Task: estimate the ML-r2SCAN+rVV10 result for Cu8Cd3Sn4ZrSb8Se8 (Cm).
Answer: shear modulus 21 GPa

Q: What does ML-r2SCAN meta-GGA give for Co₂In₃ (#26)?
A: The bulk modulus is 87 GPa.